Surrogate-model predictions for possibly hypothetical materials:

compound  space group  case  method  remark  result
Ba4Na14Ag7Sn14Rh  I4_1/amd, No. 141  (110) surface  ML-r2SCAN meta-GGA  -  surface energy 0.50 J/m2
Ge0.6875Si0.3125/Ga0.0625Al0.9375As interface (substrate: Pd(110))  -  -  ML-HSE06 with spin–orbit coupling  this method failed a lab check  electron barrier from the first layer into the second 0.44 eV